Machine-learning estimates, not calculations

Q: What does ML-predicted HSE06 give for the complex formed by a Be atom occupying a Hf lattice site and a W atom occupying a Hf lattice site in ferroelectric orthorhombic hafnium oxide?
A: The binding energy (positive if they attract) (Be_Hf(-2) + W_Hf(-6) → Be_Hf–W_Hf(-8)) is -1.1 eV.

Q: What does surrogate HSE06 give for the complex formed by an Al atom occupying a Si lattice site and a Mn interstitial in zinc-blende silicon carbide?
A: The binding energy (positive if they attract) (Fermi level at the valence band's top) is 1.55 eV.

Q: What does estimated HSE06 give for the complex formed by a Se atom occupying an O lattice site and an Y atom occupying an Al lattice site in alpha-alumina (R-3c, no. 167) (remark: shallow levels aren't counted)?
A: The transition level above valence band (+4/+3) is 0.3 eV.